According to ML-r²SCAN+rVV10, a (120) slab of Cu1 Pd1 S3 Sb1 in #19 has an IP of 5.29 eV.

According to ML-r²SCAN+rVV10 on a learned potential's paths, Se migration by the interstitial mechanism in Nb2Se3 in C2/m (path: the easiest) has an E_m of 0.40 eV.

According to ML-r2SCAN, Y2ZnSn2P2CO15 in R3 (at 300 K) has an isotopically pure κ_ph of 1.81 W m⁻¹ K⁻¹.

According to ML-HSE06, Ba1 Ni1 O7 P2 in #2 has an optical permittivity ε_opt of 2.82.

At the ML-r²SCAN+rVV10 level, Ni2Ge(100) (Pnma) covered by MgBr2(0001) (P-3m1) (remark: this method failed a lab check) shows an interface separation energy of 0.40 J m⁻².

According to ML-r²SCAN+rVV10, bilayer HfTe2 (remark: this method failed a lab check) has a separation work of 0.310 J m⁻².

According to ML-r²SCAN+rVV10, melt-quenched amorphous As-Te-Ge (21 at.% Te and 20 at.% Ge, balance As) (remark: a learned potential made the glass) has a formation energy E_f of 0.10 eV per atom.

At the ML-r2SCAN level, Hg1 In2 Se4 in #121 (300 K) shows an isotopically pure κ_ph of 1.85 W m⁻¹ K⁻¹.

According to ML-r²SCAN+rVV10, the point defect V_Sb (q = 0) in Bi2 La4 Sb1 Se1 in #10 (antimony-rich environment) has a formation enthalpy of 4.19 eV.

According to ML-r²SCAN+rVV10, melt-quenched amorphous Al2Si3 (3.013 g/cm3) (remark: a learned potential made the glass) has a formation energy E_f of 0.20 eV per atom.

According to ML-RPBE, a (011) slab of Bi1 Mn3 Sb1 in #62 has an OH adsorption energy using the revised PBE functional of Hammer, Hansen and Nørskov of -0.70 eV.

According to ML-r2SCAN, Au2Pt3AgSi4 in P-4m2 has a plasma frequency ω_p of 5.06 eV.

According to ML-r2SCAN, La2 O2 Te1 in #164 (remark: without LO-TO splitting) has a highest phonon wavenumber at q = 0 (without LO–TO splitting) of 380 cm⁻¹.

At the ML-r2SCAN level, B2 Ga2 Se7 Sr1 in #155 shows an optical permittivity ε_opt of 5.37.

At the ML-r²SCAN with HSE06 band edges level, the point defect Pr_Pt in tetragonal PtS (remark: further charges may be stable; 4f levels left out) shows a (0/+) defect level above the top of the valence band of 1.58 eV.

According to ML-PBEsol, Al1 O5 Sr1 Ta1 in #15 has a predicted band gap of 3.86 eV.

At the ML-r²SCAN+rVV10 level, Au3 Pb7 Pd7 Sc3 Sn3 Th7 in #160 shows a shear modulus of 41.5 GPa.

At the ML-r²SCAN+rVV10 level, the point defect V_S (q = 0) in S2 Ta1 in #164 (sulfur-rich environment) shows a formation enthalpy of 3.04 eV.

According to ML-r²SCAN+rVV10 with HSE06 band edges, As on O's site in GeO in R3m (in the growth that favours it most) (remark: further charges may be stable) has a defect formation enthalpy with the Fermi energy at midgap of 1.10 eV.

According to ML-r²SCAN+rVV10 with HSE06 band edges, the BaTiO3(100) (Amm2)/ZrSe3(001) (P21/m) heterointerface has a barrier height for holes going from BaTiO3 to ZrSe3 of -0.81 eV.

At the ML-r2SCAN level, Pt and Ta on each other's sites in Ta3Zn2Pt19 in Pmmm (charge: 0) shows an energy cost of swapping two nearby atoms of 1.39 eV.

At the ML-r²SCAN+U+rVV10 level, a (100) slab of gamma-Mg2GeO4 shows an IP of 7.97 eV.

According to ML-PBEsol, Cr2 Ti2 Tl1 in #127 has a shear modulus of 59 GPa.

According to ML-r²SCAN with HSE06 band edges, the point defect V_Ni in Co1 Ni1 O2 in #166 (in the growth environment that most promotes this defect) (remark: further charges may be stable) has a defect formation enthalpy with the Fermi energy at midgap of 0.14 eV.